Q: What does ML-r2SCAN with HSE06's shift give for amorphous Ge79Si21 oxide (remark: a learned potential made the glass; this method failed a lab check)?
A: The estimated Tauc gap is 5.17 eV.

Task: estimate the ML-r2SCAN with HSE06's shift result for amorphous Ge47Ag14Te39 (remark: a learned potential made the glass; this method failed a lab check).
Answer: estimated Tauc gap 0.27 eV

Q: What does ML-r2SCAN with HSE06's shift give for a-W–Ta–O (14.6 at.% W, 11.9 at.% Ta and 73.5 at.% O) (remark: a learned potential made the glass; this method failed a lab check)?
A: The estimated Tauc gap is 4.07 eV.

Q: What does ML-r2SCAN with HSE06's shift give for a-CaTeSe (atomic ratio Ca:Te:Se = 6:20:74) (remark: a learned potential made the glass; this method failed a lab check)?
A: The estimated Tauc gap is 1.12 eV.

Q: What does ML-r2SCAN with HSE06's shift give for a-Sn–Al–Ge–O (14.9 at.% Sn, 12.8 at.% Al, 7.8 at.% Ge and 64.5 at.% O) (remark: a learned potential made the glass; this method failed a lab check)?
A: The estimated Tauc gap is 3.14 eV.

Q: What does ML-r2SCAN with HSE06's shift give for amorphous Pb38Nb37Zn21Si4 oxide (remark: a learned potential made the glass; this method failed a lab check)?
A: The estimated Tauc gap is 3.77 eV.

Q: What does ML-r2SCAN with HSE06's shift give for a-GeTeSe (atomic ratio Ge:Te:Se = 30:29:41) (remark: a learned potential made the glass; this method failed a lab check)?
A: The estimated Tauc gap is 0.98 eV.

Task: estimate the ML-r2SCAN with HSE06's shift result for a-Hf–Al–O–N (20.8 at.% Hf, 19.2 at.% Al, 39.6 at.% O and 20.4 at.% N) (remark: a learned potential made the glass; this method failed a lab check).
Answer: estimated Tauc gap 3.91 eV